Estimated by a model fitted to DFT

## film of tetragonal Bi2OS2(001) on cubic AgCl(110)
ML-predicted r²SCAN+rVV10 results
work of separation: 0.7 J/m²

## film of cubic Ag2O(110) on cubic CoAl2O4(110)
ML-predicted r²SCAN+rVV10 results
work of separation: 1.7 J/m²